Machine-learning estimates, not calculations

| formula | theory | work of separation (WoS) [J/m²] |
|---|---|---|
| cubic ErMg(111) on an orthorhombic Ga(100) substrate | ML-r²SCAN+rVV10 | 2.6 |